Crystal	Symmetry	System	Method	Remark	Result
Mg3ZnO4	Pmmm	P on O's site, in the growth that favours it most	ML-r2SCAN with HSE06 band edges	further charges may be stable	formation energy (E$_{F}$ = E$_{g}$/2) 5.82 eV
S in Al at 400 K	-	-	ML-r2SCAN meta-GGA	-	grain boundary segregation free energy -1.10 eV
cubic Nd$_{3}$Au$_{3}$As$_{4}$ (neodymium gold arsenide)	I$\bar{4}$3d	-	ML-r2SCAN meta-GGA	-	high-frequency dielectric constant 21.1
GaP/GaSb heterojunction (substrate: GaAs(001))	-	-	ML-HSE06 + SOC	this method failed a lab check	CBO (GaSb relative to GaP) 0.12 eV
orthorhombic intermetallic Sr$_{2}$AlPtGa$_{4}$	Amm2	-	ML-r2SCAN meta-GGA	-	elastic shear modulus 34.7 GPa
Sc (0001) coating on LaAlO$_{3}$ (10$\bar{1}$4)	-	-	ML-r2SCAN+rVV10 with HSE06 band edges	-	electron barrier height 0.80 eV
orthorhombic BN$_{2}$(001) surface	Pnma	-	ML-r2SCAN meta-GGA	-	E$_{vac}$ − E$_{VBM}$ 6.25 eV
monoclinic O$_{12}$S$_{3}$Sb$_{2}$	P2$_{1}$/c	-	ML-r2SCAN meta-GGA	-	high-frequency dielectric constant 3.10